Properties predicted by machine learning (not simulated directly):

Ba₁₆Ca₃LaY₉Mg₃ in No. 139 by ML-DFT (r2SCAN) => shear elastic modulus 9.3 GPa
NbCr3Zn2C2 in P3m1 by ML-DFT-PBEsol => shear elastic modulus 102 GPa
Au(111) on NaF(001) (rock salt structure) by ML-r2SCAN+rVV10 with HSE06 band edges => φBn 5.02 eV
Tl₄BaAu₃O₆ in No. 12 by ML-r2SCAN+U+rVV10 => predicted energy gap 0.63 eV